Estimated by a model fitted to DFT

{"formula": "tetragonal silver aluminum sulfide (101) deposited on rhombohedral strontium cyanamide (011̄2)", "xc": "ML-r²SCAN+rVV10", "interface separation energy [J/m²]": 0.8}
{"formula": "tetragonal tin(110) deposited on cubic LaPb₃(110)", "xc": "ML-r²SCAN+rVV10", "interface separation energy [J/m²]": 1.3}
{"formula": "MAX-phase Ti₂AlN(101̄0) deposited on rhombohedral copper aluminum oxide (011̄2)", "xc": "ML-r²SCAN+rVV10", "remark": "this method failed a lab check: work of separation", "interface separation energy [J/m²]": 0.92}
{"formula": "cubic calcium sulfide (100) deposited on tetragonal bismuth oxyiodide (001)", "xc": "ML-r²SCAN+rVV10", "interface separation energy [J/m²]": 0.35}
{"formula": "I4/mcm W2B(001) on Fm-3m NaCl(100)", "xc": "ML-r²SCAN+rVV10", "remark": "this method failed a lab check: work of separation", "interface separation energy [J/m²]": 0.49}
{"formula": "orthorhombic Pd₃Te₂(010) deposited on hexagonal vanadium aluminum carbide (0001)", "xc": "ML-r²SCAN+rVV10", "interface separation energy [J/m²]": 3.45}
{"formula": "Im-3m Li(111) on P-3m1 Ti2O(0001)", "xc": "ML-r²SCAN+rVV10", "interface separation energy [J/m²]": 2.7}
{"formula": "fcc platinum(111) deposited on rhombohedral SnSb₂Te₄(0001)", "xc": "ML-r²SCAN+rVV10", "remark": "this method failed a lab check: work of separation", "interface separation energy [J/m²]": 1.66}
{"formula": "orthorhombic Pt₃Ge₂(100) deposited on antifluorite potassium sulfide (110)", "xc": "ML-r²SCAN+rVV10", "remark": "this method failed a lab check: work of separation", "interface separation energy [J/m²]": 1.19}
{"formula": "bcc niobium(100) deposited on monoclinic Ga₄GeO₈(001)", "xc": "ML-r²SCAN+rVV10", "remark": "this method failed a lab check: work of separation", "interface separation energy [J/m²]": 2.77}
{"formula": "hexagonal Pt₂Si₃(0001) deposited on body-centered tetragonal indium(110)", "xc": "ML-r²SCAN+rVV10", "interface separation energy [J/m²]": 1.95}
{"formula": "trigonal AgScSe₂(101̄0) deposited on cubic sodium sulfide (111)", "xc": "ML-r²SCAN+rVV10", "interface separation energy [J/m²]": 0.33}